According to ML-HSE06+SOC, Al0.125Ga0.875As0.75Sb0.25/In0.5Al0.375Ga0.125As on InP(001) (remark: this method failed a lab check) has a conduction band discontinuity ΔE_c (positive if higher in In0.5Al0.375Ga0.125As) of -0.03 eV. According to ML-r2SCAN on a learned potential's paths, Ga migration by the interstitial mechanism in AlZn21Ga9Ni3 (space group P-3m1) (path: the easiest) has a migration energy ΔE_m of 0.35 eV.